README: all listed values are machine-learned estimates of what the stated method would give and should not be cited as calculations or measurements. Some random noise has been added.

The surrogate HSE06 functional places the binding energy (energy released when two neutral defects form a neutral pair) for the nearest-neighbour pair of an extra Ti atom between lattice sites and Nb occupying one Ga site in InGaAs2 (P-4m2) at 1.34 eV.
Property: binding energy (cost of moving the two defects far apart, all species neutral); system: the N-on-O substitution as a nearest neighbour of Sb occupying one O site in bixbyite Sc2O3; surrogate HSE06 value: 1.1 eV.
The predicted defect-pair binding energy (all species neutral, positive for attraction) for the Au interstitial as a nearest neighbour of substitutional Br on the As site in BAs (F-43m), using surrogate HSE06, is 2.15 eV.
Result for interstitial Au next to the Na_i defect in zinc-blende CdTe, surrogate HSE06 level, neutral complex binding energy: 0.85 eV.
With surrogate HSE06, the pair binding energy for a complex of a single Fe atom replacing Mo and the Sb-on-Mo substitution at nearest-neighbour separation in monolayer MoSe2 (remark: all defects neutral) is 1.3 eV.
With surrogate HSE06, the defect-defect binding energy for the nearest-neighbour pair of substitutional Cu on the W site and substitutional O on the S site in bulk 2H-WS2 (remark: all defects neutral) is about 0.4 eV.
For the first-neighbour pair formed by interstitial Pd and As occupying one C site in SiC (P63mc), we find the surrogate HSE06 complex binding energy (sum of the two neutral formation energies minus that of the neutral pair) to be about 1.25 eV.
The predicted association energy (energy released on pairing, with all species neutral) for Zr on the Be sublattice directly beside As occupying one O site in wurtzite BeO, using surrogate HSE06, is 4.5 eV.
Our surrogate HSE06 estimate of the binding energy (drop in energy from two distant neutral defects to one neutral pair) for the nearest-neighbour configuration of Si substituting for S and As occupying one S site in monolayer MoS2 is about 0.98 eV.
Within surrogate HSE06, the neutral complex binding energy for Pd at an interstitial site and a single Co atom replacing Al in adjacent positions in the AlAs lattice comes to 0.8 eV.
The surrogate HSE06 prediction for the neutral-pair binding energy (positive when the pair is more stable than its separate neutral parts) of the first-neighbour pair formed by an interstitial C atom and H at a site normally held by O in anatase TiO2 is 0.4 eV.
Using surrogate HSE06, we find that the binding energy (energy released when two neutral defects form a neutral pair) for Ag substituting for W next to interstitial Cr in bulk 2H-WSe2 is 2.97 eV.
The surrogate HSE06 result for the pair stabilization energy (energy saved by combining two neutral defects into a neutral complex) of the N interstitial trapped at the V_O defect in fluorite CeO2 is 4.4 eV.
For the defect-defect binding energy for the Mn interstitial next to the Mg-on-In substitution in InGaAs2 (remark: all defects neutral), the surrogate HSE06 value is 1.5 eV.
